Values estimated by a neural network for possibly hypothetical materials (not calculations).

In0.375Ga0.625P/Al0.3125Ga0.6875As0.75P0.25 on GaAs(110) / ML-HSE06 + SOC (remark: this method failed a lab check) / VBO (first layer relative to the second layer): -0.19 eV
junction between AlAs0.5P0.5 and Zn0.8125Cd0.1875S on AlP0.75Sb0.25(001) / ML-HSE06 + SOC (remark: this method failed a lab check) / VBO (first layer relative to the second layer): 0.79 eV
junction between Zn0.9375Cd0.0625Te and Zn0.5625Cd0.4375S0.5625Te0.4375 on Zn0.3125Mg0.6875Se(001) / ML-HSE06 + SOC (remark: this method failed a lab check) / VBO (first layer relative to the second layer): 0.66 eV
GaAs/In0.3125Ga0.6875As0.5P0.5 on InP(001) / ML-HSE06 + SOC (remark: this method failed a lab check) / VBO (first layer relative to the second layer): 0.20 eV
junction between In0.125Al0.5Ga0.375As0.5625P0.4375 and In0.1875Al0.3125Ga0.5As0.8125Sb0.1875 on AlAs0.9375P0.0625(001) / ML-HSE06 + SOC (remark: this method failed a lab check) / VBO (first layer relative to the second layer): -0.68 eV
junction between InAs0.125P0.875 and AlAs0.25P0.75 on InP(001) / ML-HSE06 + SOC (remark: this method failed a lab check) / VBO (first layer relative to the second layer): 0.16 eV
Zn0.8125Mg0.1875S0.3125Se0.6875/Si0.09375Ge0.90625 on Si0.53125Ge0.46875(001) / ML-HSE06 + SOC (remark: this method failed a lab check) / VBO (first layer relative to the second layer): -1.76 eV
junction between In0.125Ga0.875As and Hg0.0625Cd0.375Mg0.5625S on InP(001) / ML-HSE06 + SOC (remark: this method failed a lab check) / VBO (first layer relative to the second layer): 1.81 eV
junction between Hg0.25Cd0.5625Mg0.1875S and AlP0.8125Sb0.1875 on Zn0.75Cd0.25Se(001) / ML-HSE06 + SOC (remark: this method failed a lab check) / VBO (first layer relative to the second layer): -1.10 eV
junction between ZnSe0.375Te0.625 and Al0.25Ga0.75As0.4375Sb0.5625 on AlAs0.1875Sb0.8125(001) / ML-HSE06 + SOC (remark: this method failed a lab check) / VBO (first layer relative to the second layer): -0.62 eV
junction between InP0.625Sb0.375 and GaAs0.0625Sb0.9375 on GaP(001) / ML-HSE06 + SOC (remark: this method failed a lab check) / VBO (first layer relative to the second layer): -0.36 eV
junction between In0.1875Al0.8125N and In0.1875Al0.125Ga0.6875N on GaN(0001) / ML-HSE06 + SOC (remark: this method failed a lab check) / VBO (first layer relative to the second layer): -0.42 eV
junction between Zn0.5Mg0.5S0.375Se0.625 and GaAs on GaAs(001) / ML-HSE06 + SOC (remark: this method failed a lab check) / VBO (first layer relative to the second layer): -1.55 eV
MgS0.3125Se0.6875/In0.625Al0.375As0.1875P0.8125 on InP(001) / ML-HSE06 + SOC (remark: this method failed a lab check) / VBO (first layer relative to the second layer): -1.48 eV
junction between Hg0.3125Mg0.6875Se and Zn0.25Cd0.125Mg0.625S0.875Te0.125 on InP(001) / ML-HSE06 + SOC (remark: this method failed a lab check) / VBO (first layer relative to the second layer): 0.12 eV
Al0.625Ga0.375As0.1875P0.8125/Al0.25Ga0.75As on GaAs(001) / ML-HSE06 + SOC (remark: this method failed a lab check) / VBO (first layer relative to the second layer): -0.47 eV
In0.3125Al0.6875Sb/InAs on InP(001) / ML-HSE06 + SOC (remark: this method failed a lab check) / VBO (first layer relative to the second layer): 0.58 eV
Zn0.375Cd0.625S0.0625Se0.9375/In0.4375Ga0.5625As0.9375Sb0.0625 on GaP(110) / ML-HSE06 + SOC (remark: this method failed a lab check) / VBO (first layer relative to the second layer): -1.04 eV
junction between Cd0.25Mg0.75S and Al0.375Ga0.625As on GaAs(001) / ML-HSE06 + SOC (remark: this method failed a lab check) / VBO (first layer relative to the second layer): -2.04 eV
junction between Al0.9375Ga0.0625Sb and GaAs0.5Sb0.5 on InAs(001) / ML-HSE06 + SOC (remark: this method failed a lab check) / VBO (first layer relative to the second layer): -0.26 eV
junction between In0.25Ga0.75As0.3125P0.6875 and Al0.3125Ga0.6875Sb on InAs(001) / ML-HSE06 + SOC (remark: this method failed a lab check) / VBO (first layer relative to the second layer): -0.35 eV
junction between Si0.28125Ge0.6875Sn0.03125 and Si0.09375Ge0.90625 on Si0.5Ge0.5(110) / ML-HSE06 + SOC (remark: this method failed a lab check) / VBO (first layer relative to the second layer): -0.11 eV
junction between In0.75Ga0.25As and Zn0.5625Mg0.4375S0.75Te0.25 on InP(001) / ML-HSE06 + SOC (remark: this method failed a lab check) / VBO (first layer relative to the second layer): 0.87 eV
junction between In0.9375Ga0.0625As0.6875P0.3125 and CdS on InP(110) / ML-HSE06 + SOC (remark: this method failed a lab check) / VBO (first layer relative to the second layer): 1.38 eV
junction between In0.5625Ga0.4375As and InP on GaAs(110) / ML-HSE06 + SOC (remark: this method failed a lab check) / VBO (first layer relative to the second layer): 0.47 eV
Zn0.4375Cd0.375Mg0.1875S0.1875Te0.8125/MgS0.25Se0.4375Te0.3125 on ZnTe(001) / ML-HSE06 + SOC (remark: this method failed a lab check) / VBO (first layer relative to the second layer): 0.88 eV
junction between Zn0.875Mg0.125Se and In0.5Al0.25Ga0.25As on GaAs(001) / ML-HSE06 + SOC (remark: this method failed a lab check) / VBO (first layer relative to the second layer): -1.05 eV
junction between Si0.375Ge0.625 and GaAs0.5P0.5 on Ge(110) / ML-HSE06 + SOC (remark: this method failed a lab check) / VBO (first layer relative to the second layer): 0.48 eV
junction between In0.75Ga0.25Sb and Zn0.3125Cd0.1875Mg0.5Te on InP0.3125Sb0.6875(001) / ML-HSE06 + SOC (remark: this method failed a lab check) / VBO (first layer relative to the second layer): 1.11 eV
junction between Ge and Al0.375Ga0.625As on AlP0.625Sb0.375(001) / ML-HSE06 + SOC (remark: this method failed a lab check) / VBO (first layer relative to the second layer): 0.79 eV
junction between In0.75Al0.25As and InAs0.75P0.25 on GaSb(001) / ML-HSE06 + SOC (remark: this method failed a lab check) / VBO (first layer relative to the second layer): 0.01 eV
junction between CdS0.4375Se0.5625 and AlSb on InAs0.4375P0.5625(110) / ML-HSE06 + SOC (remark: this method failed a lab check) / VBO (first layer relative to the second layer): -1.56 eV